Machine-learning estimates, not calculations

At the ML-estimated r2SCAN+rVV10 level, a CdF2 (111) (Fm-3m)/CrBr3 (0001) (R-3) stack shows a work of separation of 0.3 J/m². At the ML-estimated r2SCAN+rVV10 level, a CdCN2 (01-12) (R-3m)/Bi2Se3 (0001) (R-3m) stack shows a work of separation of 0.4 J/m². According to ML-estimated r2SCAN+rVV10, a Cu2GeTe3 (101) (Imm2)/FeAl6 (001) (Cmcm) stack has a work of separation of 1.7 J/m². At the ML-estimated r2SCAN+rVV10 level, La (111) deposited on ZnO (11−20) (remark: this method failed a lab check: a work of adhesion's change between two substrates) shows a work of separation of 2.3 J/m².